Rough figures, taken from calculations and perturbed at random

Within approximate hybrid DFT (HSE06), In interstitial migration in Si (q = +1) is found to have a migration barrier (in all three dimensions) of 1.74 eV. Within approximate hybrid DFT (HSE06), Cr interstitial migration in GaSb (q = +1, unpaired electrons: 5) is found to have a migration barrier (in all three dimensions) of 0.16 eV.